ML estimates for materials that may not exist.

We ran ML-r2SCAN meta-GGA on the RuCa/amorphous SiO2 interface (remark: a learned potential made the glass; this method failed a lab check) and found that its effective work function is 3.02 eV.
We ran ML-r2SCAN meta-GGA on crystalline Ru3Ir on amorphous ZrO2 with 2 O/nm² between them (remark: a learned potential made the glass; this method failed a lab check) and found that its effective work function is 4.88 eV.
We ran ML-r2SCAN meta-GGA on the Sn3Ta/amorphous SiO2 interface (remark: a learned potential made the glass; this method failed a lab check) and found that its effective work function is 4.29 eV.
We ran ML-r2SCAN meta-GGA on the crystalline HfV/amorphous HfO2 interface, interfacial oxygen 2 nm⁻² (remark: a learned potential made the glass; this method failed a lab check) and found that its effective work function is 3.55 eV.
When the BaFe/amorphous SiO2 interface is calculated with ML-r2SCAN meta-GGA (remark: a learned potential made the glass; this method failed a lab check), the effective work function is 2.81 eV.
When the MnNb/amorphous HfO2 interface is calculated with ML-r2SCAN meta-GGA (remark: a learned potential made the glass; this method failed a lab check), the effective work function is 3.78 eV.
We ran ML-r2SCAN meta-GGA on crystalline Mo3NbN4 on amorphous ZrO2 (remark: a learned potential made the glass; this method failed a lab check) and found that its effective work function is 3.78 eV.
We ran ML-r2SCAN meta-GGA on the AgIr/amorphous SiO2 interface (remark: a learned potential made the glass; this method failed a lab check) and found that its effective work function is 3.96 eV.